ML estimates for possibly hypothetical materials.

Co14MoO24 in I4/m; ML-r2SCAN shifted to the HSE06 gap; static refractive index n(0): 2.63
cubic Sr₂CdUO₆ in Fm3̄m, cubic; ML-r2SCAN shifted to the HSE06 gap; static refractive index n(0): 1.98